Predictions of a model fitted to DFT for materials that may not exist (not simulated directly):

InxGa1−xAs (x = 0.3125)–InP heterointerface grown on InP(110) by ML-HSE06 + SOC (remark: this method failed a lab check) → VBM of In0.3125Ga0.6875As relative to InP 0.51 eV
(2-1-14)-oriented Lu3 Si1 V1 surface (space group P-31m) by ML-RPBE → RPBE ΔE_ads(*H) -0.94 eV
CoAl(110) on SrO-ended SrTiO3(001) (cubic perovskite structure) by ML-r2SCAN+rVV10 (remark: this method failed a lab check) → ideal work of separation 0.87 J/m2
HfSi on AlN(0001) by ML-DFT (r2SCAN) → interface energy 2.26 J/m2
cubic SnTe(100)/hexagonal BeO(10-10) heterojunction by ML-r2SCAN+rVV10 with HSE06 band edges → VBM of SnTe relative to BeO 4.46 eV
Hf6 N7 Zr8 (space group C2/m) by ML-DFT (r2SCAN) → formation energy per atom -1.37 eV per atom
Ga2AsSb channel with a GexZr1−xO2 (x = 0.7) dielectric by ML-r2SCAN with hybrid band edges (remark: a learned potential made the glass; this method failed a lab check) → conduction band offset (CBO, Ge0.7Zr0.3O2 minus Ga2AsSb) 1.67 eV
Na3La15CuPd45 (space group P1) by ML-DFT (r2SCAN) → bulk resistivity at room temperature 38.0 μΩ-cm
Al7 Cs1 Fe4 O17 (space group P-421m) by ML-r2SCAN+U (remark: without LO-TO splitting) → maximum zone-center phonon frequency (no LO-TO splitting) 889 1/cm
Au6 Ca8 Fe3 La4 (space group R-3m) by ML-DFT (r2SCAN) → G 15.8 GPa
Tl8Sb8O27 (space group P-4m2), neutral O vacancy, O-rich by ML-DFT (r2SCAN) → formation enthalpy 1.04 eV
Nb(110) on O-ended PtCoO2(0001) (delafossite structure) by ML-r2SCAN+rVV10 (remark: this method failed a lab check) → ideal work of separation 5.11 J/m2